Approximate values from a learned model (not first-principles results).

When rhombohedral Tc₃Nb₄Pt [R-3m, rhombohedral] is calculated with ML-r2SCAN, the atomic volume is 16.1 A^3/atom.

We ran ML-r2SCAN on orthorhombic TbMgCsF₆ [Imma, orthorhombic] and found that its atomic volume is 16.8 A^3/atom.